Estimates from a network trained on simulations for materials that may not exist.

| Compound | Space group | Case | Theory | Result |
|---|---|---|---|---|
| YTm2BeVO7 | Pnma | - | ML-r²SCAN+U | longitudinal sound speed 6.5 km/s |
| Ag8Ca6Te13Ti2 | P-31m, No. 162 | temperature: 300 K | ML-r2SCAN | lattice thermal conductivity in 100 nm grains 0.5 W/(m K) |